Ti3Tc23Si3 in R3m | ML-DFT (r2SCAN) | mean imaginary part of the interband dielectric function from 800 to 2500 nm 70
Y5P3 in I4/mcm | ML-DFT (r2SCAN) | ε2^inter(5 eV) 9
KCaAs in P4/nmm, at 300 K | ML-r²SCAN+rVV10 | median τ of heat-carrying phonons 3.6 ps
Sr4Eu4Zr2ZnPd in P4/mmm | ML-r²SCAN+rVV10 | D(EF) 0.8 per eV per atom
Li3Ca2PaPo6 in C2/m | ML-r²SCAN shifted to the HSE06 gap | refractive index extrapolated to infinite wavelength 2.9
BaCo2O6 in P-31m | ML-DFT (r2SCAN) | F_vib(600 K) -38 meV atom⁻¹
NaP3O8 in I212121 | ML-DFT (r2SCAN) | conduction-band effective mass along c 0.6 m_e
Ca12CuGe10Pt in R3 | ML-DFT (r2SCAN) | dielectric loss factor ε″ at 633 nm wavelength 15
Li3HgBO4 in R32 | ML-r²SCAN+rVV10 | atomization energy per atom 4.6 eV/atom
Be2SnSiP4 in I-4 | ML-DFT (r2SCAN) | max. piezo charge constant d (shear mode) 1.1 pC/N
NdNiSi2 in Cmcm | ML-DFT (r2SCAN) | mass density 6.2 g/cm³
LiAgGeO2 in Iba2 | ML-DFT (r2SCAN) | density-of-states mass of conduction electrons 1.1 m_e
SrSn4O9 in P42/ncm | ML-DFT (r2SCAN) | αel 22 Å³ per formula unit
NiZnV in Pnma | ML-DFT (r2SCAN) | D(EF) 0.55 per eV per atom
Sr2NiSeO6 in P21/c | ML-r²SCAN+U | bulk-to-shear modulus ratio 2.2
lithium aluminum disulfide (102) in I-42d, from the bulk band edges | ML-DFT (r2SCAN) | electron affinity (EA) 3.0 eV